Estimated by a model fitted to DFT

surrogate r2SCAN+rVV10 predicts that TbAs(100) [Fm$\bar{3}$m]/HgCdTe$_{2}$(001) [P$\bar{4}$m2] [zincblende (100)] (remark: this method failed a lab check: work of separation) has a work of separation W$_{sep}$ of 0.54 J/m2. surrogate r2SCAN+rVV10 gives MnTe(0001) [P6$_{3}$/mmc]/CuI(10$\bar{1}$0) [P6$_{3}$mc] a work of separation W$_{sep}$ of 0.52 J/m2. surrogate r2SCAN+rVV10 gives Ni(111)/La$_{2}$SiO$_{5}$(100) (X1 oxyorthosilicate structure) (remark: this method failed a lab check: a work of adhesion's change between two substrates) a work of separation W$_{sep}$ of 1.22 J/m2. surrogate r2SCAN+rVV10 predicts that NdCd(111) [Pm$\bar{3}$m]/PdCoO$_{2}$(0001) [R$\bar{3}$m] has a work of separation W$_{sep}$ of 4.43 J/m2. surrogate r2SCAN+rVV10 predicts that SrCl$_{2}$(111) [Fm$\bar{3}$m]/RbPrSe$_{2}$(0001) [R$\bar{3}$m] has a work of separation W$_{sep}$ of 0.19 J/m2. surrogate r2SCAN+rVV10 predicts that TiTc(100) [Pm$\bar{3}$m]/V(111) [Im$\bar{3}$m] has a work of separation W$_{sep}$ of 6.64 J/m2. surrogate r2SCAN+rVV10 gives the 4H silicon carbide (112̄0)/barium hexafluorostannate (101̄0) [R3̄] interface a work of separation W$_{sep}$ of 2.08 J/m2. surrogate r2SCAN+rVV10 predicts that P-62m TaN(10-11) on Pm-3m SrTiO3(110) (remark: this method failed a lab check: work of separation) has a work of separation W$_{sep}$ of 2.26 J/m2. surrogate r2SCAN+rVV10 predicts that CuZn(110)/Si$_{2}$N$_{2}$O(110) (sinoite structure) (remark: this method failed its lab check) has a work of separation W$_{sep}$ of 1.66 J/m2. surrogate r2SCAN+rVV10 gives P63/m Nb3Se4(10-10) on Pnma Co2Si(100) a work of separation W$_{sep}$ of 2.33 J/m2. surrogate r2SCAN+rVV10 gives I4/mmm TiAl3(001) on P21/m ZrSe3(101) (remark: this method failed a lab check: work of separation) a work of separation W$_{sep}$ of 2.06 J/m2. surrogate r2SCAN+rVV10 gives LuPd(110) [Pm$\bar{3}$m]/GdAlO$_{3}$(001) [Pnma] (remark: this method failed a lab check: work of separation) a work of separation W$_{sep}$ of 1.7 J/m2. surrogate r2SCAN+rVV10 predicts that Ta(110) on ThO2(111) (fluorite structure) (remark: this method failed a lab check: a work of adhesion's change between two substrates) has a work of separation W$_{sep}$ of 1.54 J/m2. surrogate r2SCAN+rVV10 gives ScAl$_{3}$(100) [Pm$\bar{3}$m]/SrPd$_{2}$(100) [Fd$\bar{3}$m] a work of separation W$_{sep}$ of 3.28 J/m2. surrogate r2SCAN+rVV10 predicts that PdGa(110) [P2$_{1}$3]/YB$_{6}$(110) [Pm$\bar{3}$m] has a work of separation W$_{sep}$ of 2.29 J/m2. surrogate r2SCAN+rVV10 predicts that CaGeN$_{2}$(110) [I$\bar{4}$2d]/CaZn$_{2}$P$_{2}$(0001) [P$\bar{3}$m1] has a work of separation W$_{sep}$ of 1.15 J/m2.